Properties predicted by machine learning for real and hypothetical materials

Task: estimate the ML-HSE06 with spin–orbit coupling result for In0.75Al0.25As0.9375Sb0.0625/GaAs on Al0.5625Ga0.4375Sb(001) (remark: this method failed a lab check).
Answer: valence band lineup (In₀.₇₅Al₀.₂₅As₀.₉₃₇₅Sb₀.₀₆₂₅ measured from GaAs) -0.33 eV

Q: What does ML-HSE06 with spin–orbit coupling give for the GaAs/In₀.₅₆₂₅Ga₀.₄₃₇₅As₀.₀₆₂₅P₀.₉₃₇₅ interface, strained to GaSb (110) (remark: this method failed a lab check)?
A: The conduction band lineup (In₀.₅₆₂₅Ga₀.₄₃₇₅As₀.₀₆₂₅P₀.₉₃₇₅ measured from GaAs) is 0.27 eV.